{"compound": "Al1 Ga2 O6 Sc1", "space_group": "C2/c", "method": "ML-r2SCAN", "total intensity of the IR-active modes [km/mol]": 7901}
{"compound": "BaPt2O3", "space_group": "P41212", "method": "ML-r2SCAN with spin–orbit coupling", "Eg (r2SCAN+SOC) [eV]": 1.40}
{"compound": "Ag1 P2 Se6 V1", "space_group": "P1", "method": "ML-r2SCAN+rVV10", "elastic constant C13 [GPa]": 11}
{"compound": "O4 S3 Y8 Zn1", "space_group": "P3m1", "method": "ML-r2SCAN", "elastic constant C13 [GPa]": 65}